Machine-learning estimates for real and hypothetical materials:

Compound; Method; Remark; Result
melt-quenched amorphous Sb₀.₃₅Te₀.₂₃Se₀.₄₂; ML-r2SCAN+rVV10; a learned potential made the glass; mass per unit volume 5.43 g/cc
InP/AlAs0.25P0.75 on GaAs(110); ML-HSE06+SOC; this method failed a lab check; conduction band offset of AlAs₀.₂₅P₀.₇₅ with respect to InP 0.07 eV